Estimated by a model fitted to DFT

formula & theory & work of separation [J/m2] \\
\hline
PdCoO$_2$ (01$\bar{1}$5)/Au (100) & ML-r²SCAN+rVV10 & 2.19 \\